Estimated by a model fitted to DFT

- 4H-SiC, complex of As in place of one Si atom and substitutional H on the C sublattice: surrogate HSE06 (remark: shallow levels aren't counted) position of the +2/+1 level above the VBM 0.09 eV